# A fitted model's guesses for possibly hypothetical materials

V3Ir/a-Al2O3 interface / ML-r2SCAN meta-GGA (remark: a learned potential made the glass; this method failed a lab check) / effective metal work function: 4.11 eV
zinc cobalt tin phosphide (ZnCo2SnP4) [I-4] / ML-r2SCAN meta-GGA / predicted energy band gap: 0.00 eV